Machine-learning estimates, not calculations

formula, space group, system, method, remark, result
4H-SiC, -, nearest-neighbor pair of a strontium atom occupying a silicon site and substitutional chlorine on the carbon sublattice, estimated HSE06, shallow levels aren't counted, transition level above valence band (+2/+1) 0.6 eV
InGaZnO4, P2/m, "Ag_Ga-Zr_Zn complex, an ordered alloy", surrogate HSE06, shallow levels aren't counted, ε(+2/+1) − E_V 0.27 eV
rhombohedral LaAlO3, R-3c, Cd_La-V_Al complex, ML-estimated HSE06, -, binding energy for E_F pinned at the conduction band's bottom -0.22 eV
ZrSiO4, I41/amd, nearest-neighbour configuration of Sc on the Zr sublattice and the Ta_Zr substitutional defect, surrogate HSE06, shallow levels aren't counted, transition level above valence band (0/-1) 5.37 eV